YSc₃Pt₄ (space group P4/mmm), (112)-oriented surface by ML-DFT-r2SCAN → surface energy 1.3 J/m2
O12SnSb3 (space group Pmmm), (101) surface by ML-DFT-r2SCAN → surface energy 0.6 J/m2